Task: estimate the ML-r²SCAN result for Ca₁₀Mg₉CuNi₃Pd₂ (P4/mmm, #123).
Answer: sunlight absorbed by an opaque piece 28 %

Q: What does ML-r²SCAN give for CdBi₄As₄Se (R3m, #160)?
A: The Young's modulus is 58 GPa.

Task: estimate the ML-r²SCAN+rVV10 result for Ti₃CuSn₁₁Sb₁₈ (Cm, #8).
Answer: unscreened plasma energy of free electrons 1.7 eV

Task: estimate the ML-r²SCAN+rVV10 result for I4/mmm VNi3(112) on R-3c NaNO3(10-14).
Answer: shortest distance across 1.8 Å

Task: estimate the ML-r²SCAN+rVV10 result for Lu₈Mg₁₆S₂₁N₃ (Pmmm, #47).
Answer: mean sound speed 3.8 km/s

Q: What does ML-r²SCAN give for HfTiCuBIr (P4̄, #81)?
A: The colour CIELAB (L*) is 76.

Task: estimate the ML-r²SCAN shifted to the HSE06 gap result for BaMnIrO₆ (P3̄1c, #163).
Answer: birefringence at 589 nm 0.8

Q: What does ML-r²SCAN+rVV10 give for Cr₂Te₃Rh (Amm2, #38)?
A: The elastic constant (C44) is 21 GPa.

Task: estimate the ML-r²SCAN result for Mn3Cu9Rh4Au8 (Pmma).
Answer: rms Fermi velocity 4.6 ×10⁵ m/s

Q: What does ML-r²SCAN give for LuAc₂AlO₆ (R3̄, #148)?
A: The vibrational free energy (100 K) is 55 meV/atom.

Q: What does ML-r²SCAN give for Li₆Zn₂(CO₃)₄(SO₄) (I4̄, #82) (calculated at 300 K)?
A: The median speed (heat carriers) is 2.8 km/s.

Task: estimate the ML-r²SCAN with HSE06 band edges result for a selenium-site vacancy in GeCaSe₂ (I4̄2d, #122) (in the growth regime where the defect forms most readily) (remark: further charges may be stable).
Answer: formation energy with Fermi level at valence band top (charge 0) 2.0 eV

Q: What does ML-HSE06 give for BiFeCdO₆ (Pc, #7)?
A: The predicted least direct gap is 1.5 eV.

Q: What does ML-r²SCAN give for Sc₃TaSn₂ (Immm, #71)?
A: The Young's modulus is 107 GPa.

Task: estimate the ML-r²SCAN result for Sr4Mg2ScIn3N8 (Cmcm).
Answer: elastic constant (C13) 54 GPa

Q: What does ML-r²SCAN+rVV10 give for K2TlSb (P21/m)?
A: The distance to the next conduction band is 0.2 eV.

Task: estimate the ML-r²SCAN+U shifted to the HSE06 gap result for Ba₂Mn(AsO₃)₂ (P1̄, #2).
Answer: refractive index at long wavelengths 1.9

Task: estimate the ML-r²SCAN result for LiY₅O₈ (I4̄, #82).
Answer: volume 13 Å³/atom

Q: What does ML-r²SCAN+rVV10 give for Tb₅SbTe₅ (C2/m, #12)?
A: The mean phonon frequency is 102 cm-1.

Q: What does ML-r²SCAN give for CuTiRuAs₆ (Cmmm, #65)?
A: The largest atomic moment is 0.33 μB.

Task: estimate the ML-r²SCAN+rVV10 result for RbLi₂ScCl₆ (R3̄, #148).
Answer: electron density of states mass 18 m_e

Task: estimate the ML-r²SCAN+rVV10 result for MgSe (R3̄m, #166).
Answer: zero point energy 34 meV/atom

Task: estimate the ML-r²SCAN result for the (100) surface of CaMg2Si2As4P2 (I213).
Answer: predicted gap at face 0.7 eV

Q: What does ML-r²SCAN give for NiSeS3 (P-1)?
A: The elastic constant (C11) is 47 GPa.